# A fitted model's guesses for possibly hypothetical materials

Calculations on the (1 1 -2) face of KHg4Ga5S12 (P1) (from the bulk band edges) with ML-HSE06 yield an ionization potential (IP) of 6.71 eV.

With ML-r²SCAN, we obtain for crystalline Ru3Hf on amorphous ZrO2 with 7 O/nm² between them (remark: a learned potential made the glass; this method failed a lab check) an effective workfunction Φ_eff of 4.47 eV.

With ML-r2SCAN+U, we obtain for a neutral O vacancy in SrFeGaO4 (P4122) (O-rich) a defect formation enthalpy ΔHf of 4.21 eV.

Calculations on Fr8LuGa3Ag4F24 (Fm-3m) with ML-r²SCAN yield a formation energy of -2.80 eV per atom.

Calculations on a-Se0.58Sb0.25Te0.17 with ML-r2SCAN+D3 (remark: a learned potential made the glass) yield a formation energy per atom of -0.06 eV per atom.

Calculations on Ca3MnNb2O9 (P-3m1) with ML-r2SCAN+U and HSE06 yield an optical dielectric constant of 4.43.

With ML-HSE06, we obtain for Nb2Th3O11 (P21212) an optical dielectric constant of 4.61.

Calculations on the Cd0.875Mg0.125S0.5Se0.5/Mg0.1875Cd0.8125Se heterojunction, coherently strained to (110)-oriented ZnTe with ML-HSE06 + spin-orbit coupling (remark: this method failed a lab check) yield a conduction band offset ΔEc (positive if lower in Cd0.875Mg0.125S0.5Se0.5) of 0.09 eV.